At the ML-r2SCAN+rVV10 with HSE06 band edges level, a HfTe2 contact to BiOBr monolayer (remark: this method failed a lab check) shows an electron barrier of 0.0 eV. At the ML-r2SCAN+rVV10 with HSE06 band edges level, a Ti(0001) contact to MoS2 monolayer (remark: this method failed a lab check) shows an electron barrier of 0.9 eV. According to ML-r2SCAN+rVV10 with HSE06 band edges, a Ni(100) contact to GeS monolayer (remark: this method failed a lab check) has an electron barrier of 0.9 eV. At the ML-r2SCAN+rVV10 with HSE06 band edges level, monolayer ZrSe3 on CoSi2(110) (remark: this method failed a lab check) shows an electron barrier of 0.3 eV. According to ML-r2SCAN+rVV10 with HSE06 band edges, monolayer GaS on Ta(100) (remark: this method failed a lab check) has an electron barrier of 1.8 eV. According to ML-r2SCAN+rVV10 with HSE06 band edges, a Pt3Sn(111) contact to InSe monolayer (remark: this method failed a lab check) has an electron barrier of 0.6 eV. According to ML-r2SCAN+rVV10 with HSE06 band edges, a Re(10-10) contact to MoTe2 monolayer (remark: this method failed a lab check) has an electron barrier of 0.7 eV. According to ML-r2SCAN+rVV10 with HSE06 band edges, a Pt(110) contact to SnSe monolayer (remark: this method failed a lab check) has an electron barrier of 0.7 eV. According to ML-r2SCAN+rVV10 with HSE06 band edges, a Pb(111) contact to Bi2Te3 monolayer (remark: this method failed a lab check) has an electron barrier of -0.8 eV. According to ML-r2SCAN+rVV10 with HSE06 band edges, a W(110) contact to arsenene monolayer (remark: this method failed a lab check) has an electron barrier of 0.9 eV. At the ML-r2SCAN+rVV10 with HSE06 band edges level, a Hf(0001) contact to GaS monolayer (remark: this method failed a lab check) shows an electron barrier of 1.7 eV. At the ML-r2SCAN+rVV10 with HSE06 band edges level, a Cu3Au(111) contact to WSe2 monolayer (remark: this method failed a lab check) shows an electron barrier of 0.7 eV. According to ML-r2SCAN+rVV10 with HSE06 band edges, a Mg(10-10) contact to HfS2 monolayer (remark: this method failed a lab check) has an electron barrier of 0.2 eV. According to ML-r2SCAN+rVV10 with HSE06 band edges, a ZrSiSe contact to Bi2Se3 monolayer (remark: this method failed a lab check) has an electron barrier of -0.4 eV. According to ML-r2SCAN+rVV10 with HSE06 band edges, a NiSi2(111) contact to WS2 monolayer (remark: this method failed a lab check) has an electron barrier of 0.7 eV. At the ML-r2SCAN+rVV10 with HSE06 band edges level, monolayer InSe on Pb(111) (remark: this method failed a lab check) shows an electron barrier of 0.1 eV.